Output of a DFT surrogate (not simulated directly).

## Sr(001) coating on Al-terminated Ti2AlC(0001)
ML-r2SCAN+rVV10 results
remark: this method failed a lab check
work of separation: 1.29 J/m2

## Ir(111) coating on KTaO3(110)
ML-r2SCAN+rVV10 results
remark: this method failed a lab check
work of separation: 0.96 J/m2

## Cr(110) on Al2SiO5(101) (andalusite structure)
ML-r2SCAN+rVV10 results
remark: this method failed a lab check
work of separation: 1.40 J/m2

## Re(0001) coating on diamond-structured C(111)
ML-r2SCAN+rVV10 results
remark: this method failed a lab check
work of separation: 2.63 J/m2

## Ni(001) coating on W2C(101)
ML-r2SCAN+rVV10 results
remark: this method failed a lab check
work of separation: 4.49 J/m2

## Bi(0001) coating on Y2SiO5(001)
ML-r2SCAN+rVV10 results
remark: this method failed a lab check
work of separation: 0.42 J/m2

## Co(0001) coating on TaSi2(10−11)
ML-r2SCAN+rVV10 results
remark: this method failed a lab check
work of separation: 3.93 J/m2

## Na(110) coating on Li2O(111)
ML-r2SCAN+rVV10 results
remark: this method failed a lab check
work of separation: 0.20 J/m2